Surrogate-model predictions

[ML-predicted hybrid DFT (HSE06)] 4H-SiC (P6₃mc), Si-vacancy-assisted migration of Si-site Cd, q=-3: migration barrier = 3.34 eV